Calculated results with some random noise added

When a Ga antisite on the As site next to a Be-for-Ga substitution in zinc blende gallium monoarsenide in F-43m is calculated with approximate HSE06 (remark: at or just beyond a band edge in HSE06), the transition level above valence band (-2/-3) is 1.75 eV. When a vanadium-for-Si substitution next to a Ge-for-Si substitution in 4H-carborundum is calculated with approximate HSE06, the binding energy (positive if they attract) (between neutral defects) is -0.08 eV.